# Surrogate-model predictions for materials that may not exist (not simulated directly)

Rb2Li2Ca3PbCl12 (space group Cmce) / ML-HSE06 / estimated band gap Eg: 5.6 eV
FeAlP₂O₈ (space group No. 4) / ML-HSE06 / estimated band gap Eg: 4.5 eV
Ta₂Ba₂O₇ (space group No. 36) / ML-GW (G0W0 from r2SCAN) / estimated band gap Eg: 5.0 eV
Ac14H15N3O5S2 (space group P1) / ML-HSE06 / estimated band gap Eg: 0.2 eV